Machine-learning estimates, not calculations

crystal  symmetry  case  method  remark  result
bulk 2H-WS2  -  1NN complex of the F_S substitutional defect with the I_S substitutional defect  ML-estimated HSE06  shallow levels aren't counted  (+1/0) level measured from the valence band maximum 0.72 eV
wurtzite ZnO  -  C on O's site next to interstitial Zn  estimated HSE06  shallow levels aren't counted  +2/+1 thermodynamic level (from VBM) 0.71 eV
beta-Ga2O3  C2/m  C on O's site next to Mn on Ga's site  ML-predicted HSE06  shallow levels aren't counted  transition level above valence band (+5/+4) 0.62 eV
ferroelectric orthorhombic HfO2  -  Ta on Hf's site next to Ti on Hf's site  ML-estimated HSE06  shallow levels aren't counted  -6/-7 charge-state transition energy above the VBM 6.05 eV
MgO  Fm-3m  Cl at an O site next to Te substituting for O  ML-predicted HSE06  shallow levels aren't counted  thermodynamic charge transition level (+3/+2) from the valence band 1.03 eV
diamond cubic Si  -  B_Si-Cl_Si complex  ML-predicted HSE06  shallow levels aren't counted  ε(+1/0) − E_V 0.9 eV
3C-SiC  F-43m  B_C-O_i complex  ML-estimated HSE06  shallow levels aren't counted  transition level for 0/-1 relative to the VBM 1.8 eV
zinc-blende GaSb  F-43m  complex of Ta at a site normally held by Ga and one Cl atom in an interstitial position at nearest-neighbour separation  estimated HSE06  shallow levels aren't counted  transition level above valence band (0/-1) 0.41 eV
hexagonal La2O3  P-3m1  N_O-Sb_La pair  ML-predicted HSE06  shallow levels aren't counted  transition level above valence band (+7/+6) 0.8 eV
diamond  -  substitutional Cd on the C site next to the O interstitial  surrogate HSE06  shallow levels aren't counted  -1/-2 ionization level above the VBM 3.86 eV
wurtzite AlN  P63mc  complex of substitutional sulfur on the nitrogen sublattice and a Ni_i interstitial  estimated HSE06  shallow levels aren't counted  transition level above valence band (+1/0) 4.86 eV
ZB InP  -  nearest-neighbour pair of an extra Cr atom between lattice sites and Mg at a site normally held by In  ML-estimated HSE06  shallow levels aren't counted  ε(+1/0) above the valence band maximum 0.78 eV
In0.5Ga0.5As, with In and Ga in alternate (001) planes (the real alloy is mostly random)  -  complex of silver at a gallium site and a carbon atom at an interstitial site  ML-HSE06  shallow levels aren't counted  (+1/0) level measured from the valence band maximum 0.02 eV
monoclinic ZrO2  -  Cd on the Zr sublattice next to Mg occupying one Zr site  ML-predicted HSE06  shallow levels aren't counted  transition level above valence band (-1/-2) 1.41 eV
α-Al2O3  -  Be-on-Al substitution and Zn at a site normally held by Al on neighbouring sites  ML-predicted HSE06  shallow levels aren't counted  transition level for +2/+1 relative to the VBM 0.19 eV
InGaZnO4  P2/m  As_O-Ti_Ga pair, an ordered alloy  ML-estimated HSE06  shallow levels aren't counted  transition level for +2/+1 relative to the VBM 1.51 eV
SiGe, ordered as zinc blende (the real alloy is random)  -  nearest-neighbour configuration of the Ga-on-Si substitution and substitutional Mg on the Ge site  ML-HSE06  shallow levels aren't counted  energy of the -1/-3 transition above the valence band top 0.95 eV
HfZrO4  Pc  Ti_Hf-Zn_Zr pair, an ordered alloy  ML-estimated HSE06  shallow levels aren't counted  +2/+1 level relative to the VBM 0.43 eV
wurtzite GaN  P63mc  Ca atom occupying a Ga site next to a Sc atom occupying a Ga site  estimated HSE06  shallow levels aren't counted  (+1/0) level measured from the valence band maximum 0.07 eV
hafnon, HfSiO4  -  Na on the Si sublattice next to Ga substituting for Si  surrogate HSE06  shallow levels aren't counted  thermodynamic -1/-2 level above the valence band 1.81 eV
tetragonal rutile SnO2  -  bromine at an oxygen site paired with a fluorine interstitial  estimated HSE06  shallow levels aren't counted  +2/+1 ionization level above the VBM 0.78 eV
alpha-quartz SiO2  P3221  Be at an interstitial site next to Mg at a site normally held by Si  ML-HSE06  shallow levels aren't counted  transition level above valence band (0/-1) 6.4 eV
zinc-blende ZnTe  -  C interstitial next to Be substituting for Zn  ML-estimated HSE06  shallow levels aren't counted  ε(0/-1) referenced to the valence band edge 1.48 eV
beta-Si3N4  -  Na-on-Si substitution paired with Cd occupying one Si site at nearest-neighbour distance  ML-predicted HSE06  shallow levels aren't counted  -4/-5 level, VBM-referenced 3.49 eV
anatase (TiO2)  -  substitutional Hf on the Ti site paired with Te occupying one O site at nearest-neighbour distance  ML-predicted HSE06  shallow levels aren't counted  energy of the +2/0 transition above the valence band top 2.03 eV
bixbyite Y2O3  -  indium at an yttrium site paired with nitrogen substituting for oxygen  ML-HSE06  shallow levels aren't counted  transition level above valence band (+4/+3) 1.13 eV
sinoite (disilicon dinitride oxide)  -  complex formed by the H interstitial and the vanadium interstitial  surrogate HSE06  shallow levels aren't counted  E(2+/+) - E_VBM 2.08 eV
zircon (ZrSiO4)  -  As at a site normally held by Si and F on the O sublattice on neighbouring sites  estimated HSE06  shallow levels aren't counted  transition level above valence band (0/-2) 5.65 eV
bixbyite In2O3  -  Be_i-H_i complex  ML-estimated HSE06  shallow levels aren't counted  (+3/+1) level measured from the valence band maximum 2.42 eV
2H-WSe2  -  B on W's site next to Si on W's site  ML-HSE06  shallow levels aren't counted  transition level above valence band (-1/-2) 0.68 eV
zinc-blende CdTe  F-43m  complex of Sc on the Cd site and Ti in place of one Cd atom  ML-HSE06  shallow levels aren't counted  transition level above valence band (+2/+1) 0.56 eV
quartz-type GeO2  -  1NN complex of a vacant Ge site with the Na-on-Ge substitution  surrogate HSE06  shallow levels aren't counted  ε(-1/-2) − E_V 3.48 eV